Machine-learning estimates, not calculations

Calculations on a cubic YPt$_{3}$ (111)/cubic NdPdBi (100) stack with ML-estimated r2SCAN+rVV10 (remark: this method failed a lab check: work of separation) yield a work of separation (WoS) of 2.4 J/m^2.

Calculations on a trigonal MgI$_{2}$ (0001)/monoclinic V$_{2}$O$_{5}$ (001) stack with ML-estimated r2SCAN+rVV10 yield a work of separation (WoS) of 0.2 J/m^2.